Approximate values from a learned model for known or invented materials (not simulated directly)

| Compound | Method | Remark | Threshold voltage shift [V] |
|---|---|---|---|
| amorphous SiO<sub>2</sub>/HfO<sub>2</sub> stack with an oxide layer whose cations are 75% praseodymium and 25% boron | ML-r²SCAN | a learned potential made the glass; this method failed a lab check; the HfO2 is largely crystalline | -0.51 |
| amorphous SiO<sub>2</sub>/HfO<sub>2</sub> stack with an oxide layer whose cations are 75% samarium and 25% strontium | ML-r²SCAN | a learned potential made the glass; this method failed a lab check; the HfO2 is largely crystalline | -0.71 |
| amorphous SiO<sub>2</sub>/HfO<sub>2</sub> stack with an oxide layer whose cations are 50% tantalum and 50% scandium | ML-r²SCAN | a learned potential made the glass; this method failed a lab check; the HfO2 is largely crystalline | -0.10 |
| amorphous SiO<sub>2</sub>/HfO<sub>2</sub> stack with an oxide layer whose cations are 75% boron and 25% ytterbium | ML-r²SCAN | a learned potential made the glass; this method failed a lab check; the HfO2 is largely crystalline | -0.16 |
| amorphous SiO<sub>2</sub>/HfO<sub>2</sub> with a dipole layer of Po oxide | ML-r²SCAN | a learned potential made the glass; this method failed a lab check; the HfO2 is largely crystalline | -0.84 |
| amorphous SiO<sub>2</sub>/HfO<sub>2</sub> stack with an oxide layer whose cations are 50% molybdenum and 50% thulium | ML-r²SCAN | a learned potential made the glass; this method failed a lab check; the HfO2 is largely crystalline | -0.13 |
| amorphous SiO2/HfO2 with an oxide layer of 50% Ti and 50% Zr | ML-r²SCAN | a learned potential made the glass; this method failed a lab check; the HfO2 is largely crystalline | -0.06 |
| amorphous SiO<sub>2</sub>/HfO<sub>2</sub> stack with an oxide layer whose cations are 50% holmium and 50% thallium | ML-r²SCAN | a learned potential made the glass; this method failed a lab check; the HfO2 is largely crystalline | -0.78 |
| amorphous SiO2/HfO2 with an oxide layer of 50% Li and 50% U | ML-r²SCAN | a learned potential made the glass; this method failed a lab check; the HfO2 is largely crystalline | -0.59 |
| amorphous SiO<sub>2</sub>/HfO<sub>2</sub> stack with an oxide layer whose cations are 75% aluminum and 25% thallium | ML-r²SCAN | a learned potential made the glass; this method failed a lab check; the HfO2 is largely crystalline | -0.31 |
| amorphous SiO<sub>2</sub>/HfO<sub>2</sub> stack with an oxide layer whose cations are 75% strontium and 25% dysprosium | ML-r²SCAN | a learned potential made the glass; this method failed a lab check; the HfO2 is largely crystalline | -1.00 |
| amorphous SiO2/HfO2 with an oxide layer of 75% Be and 25% P | ML-r²SCAN | a learned potential made the glass; this method failed a lab check; the HfO2 is largely crystalline | 0.02 |
| amorphous SiO<sub>2</sub>/HfO<sub>2</sub> stack with an oxide layer whose cations are 75% ytterbium and 25% aluminum | ML-r²SCAN | a learned potential made the glass; this method failed a lab check; the HfO2 is largely crystalline | -0.19 |
| amorphous SiO2/HfO2 with an oxide layer of 75% Ge and 25% Y | ML-r²SCAN | a learned potential made the glass; this method failed a lab check; the HfO2 is largely crystalline | -0.12 |
| amorphous SiO<sub>2</sub>/HfO<sub>2</sub> stack with a layer of actinium oxide at a cation areal density of 3.6×10¹⁴ cm⁻² | ML-r²SCAN | a learned potential made the glass; this method failed a lab check; the HfO2 is largely crystalline | -0.60 |
| amorphous SiO<sub>2</sub>/HfO<sub>2</sub> stack with an oxide layer whose cations are 50% dysprosium and 50% zirconium | ML-r²SCAN | a learned potential made the glass; this method failed a lab check; the HfO2 is largely crystalline | -0.23 |
| amorphous SiO<sub>2</sub>/HfO<sub>2</sub> stack with an oxide layer whose cations are 75% calcium and 25% tin | ML-r²SCAN | a learned potential made the glass; this method failed a lab check; the HfO2 is largely crystalline | -0.69 |
| amorphous SiO<sub>2</sub>/HfO<sub>2</sub> stack with an oxide layer whose cations are 50% phosphorus and 50% thorium | ML-r²SCAN | a learned potential made the glass; this method failed a lab check; the HfO2 is largely crystalline | -0.43 |
| amorphous SiO<sub>2</sub>/HfO<sub>2</sub> stack with an oxide layer whose cations are 75% thorium and 25% lutetium | ML-r²SCAN | a learned potential made the glass; this method failed a lab check; the HfO2 is largely crystalline | -0.33 |
| amorphous SiO2/HfO2 with an oxide layer of 75% Sr and 25% La | ML-r²SCAN | a learned potential made the glass; this method failed a lab check; the HfO2 is largely crystalline | -1.06 |
| amorphous SiO<sub>2</sub>/HfO<sub>2</sub> stack with an oxide layer whose cations are 75% rubidium and 25% lanthanum | ML-r²SCAN | a learned potential made the glass; this method failed a lab check; the HfO2 is largely crystalline | -1.81 |
| amorphous SiO<sub>2</sub>/HfO<sub>2</sub> stack with an oxide layer whose cations are 75% dysprosium and 25% cesium | ML-r²SCAN | a learned potential made the glass; this method failed a lab check; the HfO2 is largely crystalline | -0.74 |
| amorphous SiO<sub>2</sub>/HfO<sub>2</sub> with a dipole layer of Th oxide | ML-r²SCAN | a learned potential made the glass; this method failed a lab check; the HfO2 is largely crystalline | -0.41 |
| a-SiO<sub>2</sub>/a-HfO<sub>2</sub> (oxide layer: 50% P + 50% Yb, 3.6×10¹⁴ cations/cm²) | ML-r²SCAN | a learned potential made the glass; this method failed a lab check; the HfO2 is largely crystalline | -0.23 |